Formula	Symmetry	Case	Method	Formation energy [eV]
DyPrN2	R-3m	neutral N vacancy, N-rich	ML-DFT-r2SCAN	2.46
HoMn12BIr4	I-4m2	neutral vacancy on the Mn sublattice (VMn), under manganese-rich conditions	ML-DFT-r2SCAN	1.43
ScTi3Ni3Co9	C2/m	neutral Ni vacancy, Ni-rich	ML-DFT-r2SCAN	1.75
Tb2Au2Mg	P4/mbm	neutral vacancy on the Tb sublattice (VTb), under terbium-rich conditions	ML-DFT-r2SCAN	2.70